Surrogate-model predictions

| Crystal | Theory | Interface separation energy [J m-2] |
|---|---|---|
| face-centered cubic Pb(111)/hexagonal TiB<sub>2</sub>(0001) | ML-estimated r2SCAN+rVV10 | 2.93 |